crystal; space group; method; result
ZrCuGa2; P4/mmm; ML-r²SCAN; longitudinal sound speed 5.33 km/s
Al(111) on CaMoO4(001) (scheelite structure); -; ML-r²SCAN+rVV10; spacing 1.85 Å